# Predictions of a model fitted to DFT for known or invented materials

Crystal; Space group; Method; Result
aluminum cobalt fluoride AlCoF6; No. 148; ML-r2SCAN; hole mass 15.0 mₑ
W2SeS3; P3221; ML-HSE06 with spin-orbit coupling where it matters, averaged at 300 K, over all directions; average effective mass of holes with the HSE06 hybrid functional 0.76 mₑ
scandium uranium oxide Sc6UO12; No. 148; ML-r2SCAN; hole mass 3.6 mₑ
thallium iron bromide Tl3Fe2Br8; No. 182; ML-r2SCAN+U+rVV10; hole mass 3.5 mₑ